Surrogate-model predictions

Formula & Functional & Remark & Result \\
\hline
P4132 Ta3Al2C(110) on Fm-3m Cu(110) & ML-predicted r2SCAN+rVV10 & - & separation work 3.97 J m-2 \\
L12 NbRh$_{3}$ (110) deposited on Fe2P-type Pd$_{2}$Si (10$\bar{1}$0) & ML-predicted r2SCAN+rVV10 & - & separation work 3.91 J m-2 \\
trigonal SrMg$_{2}$As$_{2}$ (0001) deposited on orthorhombic La$_{2}$TiO$_{5}$ (001) & ML-predicted r2SCAN+rVV10 & - & separation work 1.47 J m-2 \\
tetragonal Ta$_{2}$B (001) deposited on cubic CdS (110) & ML-predicted r2SCAN+rVV10 & this method failed a lab check: work of separation & separation work 2.38 J m-2 \\
orthorhombic ScSi (111) deposited on orthorhombic Hf$_{3}$AlN (001) & ML-predicted r2SCAN+rVV10 & - & separation work 2.38 J m-2 \\
cubic YMg (100) deposited on bcc Cs (100) & ML-predicted r2SCAN+rVV10 & - & separation work 0.53 J m-2 \\
Pnnm RuP2(101) on Pnma SrHfO3(010) & ML-predicted r2SCAN+rVV10 & - & separation work 1.61 J m-2 \\
interface between Au (001) and MoO$_{2}$ (100) (tugarinovite structure) & ML-predicted r2SCAN+rVV10 & this method has passed no lab check, and failed one on pairs that react & ideal work of separation (W$_{sep}$) 1.15 J m-2 \\
tetragonal GeO$_{2}$ (110) deposited on hexagonal CrSi$_{2}$ (10$\bar{1}$0) & ML-predicted r2SCAN+rVV10 & - & separation work 2.17 J m-2 \\
hexagonal NiSb (10$\bar{1}$1) deposited on orthorhombic ScGe$_{2}$ (021) & ML-predicted r2SCAN+rVV10 & - & separation work 2.24 J m-2 \\
Cu3Au-type NbIr$_{3}$ (100) deposited on orthorhombic PtF$_{4}$ (010) & ML-predicted r2SCAN+rVV10 & this method failed a lab check: work of separation & separation work 4.27 J m-2 \\
interface between Li (110) and TiSi (110) (FeB structure) & ML-predicted r2SCAN+rVV10 & this method has passed no lab check, and failed one on pairs that react & ideal work of separation (W$_{sep}$) 1.79 J m-2 \\
cubic MgPd (100) deposited on NaCl-type TbAs (100) & ML-predicted r2SCAN+rVV10 & - & separation work 1.95 J m-2 \\
orthorhombic YGe$_{3}$ (001) deposited on face-centered cubic Au (111) & ML-predicted r2SCAN+rVV10 & - & separation work 1.94 J m-2 \\
cubic ScNiBi (100) deposited on tetragonal Sr$_{3}$Ti$_{2}$O$_{7}$ (001) & ML-predicted r2SCAN+rVV10 & - & separation work 0.96 J m-2 \\
hexagonal Ta$_{4}$AlC$_{3}$ (0001) deposited on cubic Ir (111) & ML-predicted r2SCAN+rVV10 & - & separation work 6.23 J m-2 \\